ML estimates

[ML-DFT (r2SCAN)] Ba-Au-Bi compound Ba2AuBi (space group Cmcm), neutral bismuth-site vacancy, at the Bi-rich extreme: formation energy = 2.57 eV
[ML-HSE06+D3] Be4VS5 (space group P3m1), neutral S vacancy, S-rich: formation energy = 4.37 eV